Estimates for ideal, clean interfaces

compound	theory	remark	work of separation [J/m²]
cubic CdS (100)/Li2S (110)	ML-r²SCAN+rVV10	-	0.59
Pa-3 RuTe2(100) on F-43m YPtSb(100)	ML-r²SCAN+rVV10	-	1.43
NbPd3 (112)/YCu5 (10-10)	ML-r²SCAN+rVV10	-	3.32
AuSn (10-11)/Li2CeN2 (0001)	ML-r²SCAN+rVV10	this method failed a lab check: work of separation	0.98